Estimated by a model fitted to DFT

crystal; space group; case; theory; remark; transition level above valence band (-3/-4) [eV]
monoclinic HfO2; P21/c; Cu on Hf's site next to interstitial vanadium (V, which isn't a vacancy); surrogate hybrid DFT (HSE06); shallow levels aren't counted; 5.64